ML estimates for possibly hypothetical materials (not calculations):

BaSr2CaO4 (space group P2/m) (at 300 K) was studied in ML-r²SCAN+rVV10, where its lattice thermal conductivity κ$_{pure}$ of isotopically pure material equals 3.4 W/mK. HgZn3Se4 (space group Pmn21) was studied in ML-r2SCAN meta-GGA, where its average LTC at 300 K excluding isotope scattering, from r2SCAN Boltzmann transport calculations equals 2.69 W/mK. CaMgO$_2$ (space group #152) (300 K) was studied in ML-r2SCAN meta-GGA, where its lattice thermal conductivity κ$_{pure}$ of isotopically pure material equals 5.7 W/mK. Within ML-r²SCAN+rVV10, InBP$_2$ (space group #122) is found to have an average LTC at 300 K excluding isotope scattering, from r2SCAN Boltzmann transport calculations of 35 W/mK. Mn(AsO$_4$)F (space group #21) (300 K) was studied in ML-r²SCAN+U, where its lattice thermal conductivity κ$_{pure}$ of isotopically pure material equals 8.7 W/mK. Within ML-r²SCAN+rVV10, AgHgAlSe3 (space group P1) (at 300 K) is found to have a lattice thermal conductivity κ$_{pure}$ of isotopically pure material of 0.41 W/mK. Within ML-r²SCAN+rVV10, Ag3BS3 (space group C2/c) is found to have an average LTC at 300 K excluding isotope scattering, from r2SCAN Boltzmann transport calculations of 0.42 W/mK. CaAg$_2$GeSe$_4$ (space group #31) (300 K) was studied in ML-r²SCAN+rVV10, where its lattice thermal conductivity κ$_{pure}$ of isotopically pure material equals 0.36 W/mK. Cu$_2$SiO$_4$ (space group #122) was studied in ML-r²SCAN+rVV10, where its average LTC at 300 K excluding isotope scattering, from r2SCAN Boltzmann transport calculations equals 11.5 W/mK. Within ML-r²SCAN+U, rhombohedral Al2BiO6Sc (space group R3, #146) (at 300 K) is found to have a lattice thermal conductivity κ$_{pure}$ of isotopically pure material of 5.8 W/mK. Within ML-r2SCAN meta-GGA, pyrochlore-type La$_2$Zr$_2$O$_7$ (300 K) is found to have a lattice thermal conductivity κ$_{pure}$ of isotopically pure material of 2.34 W/mK. Sr$_{11}$InSb$_9$ (space group #45) (300 K) was studied in ML-r²SCAN+rVV10, where its lattice thermal conductivity κ$_{pure}$ of isotopically pure material equals 0.90 W/mK.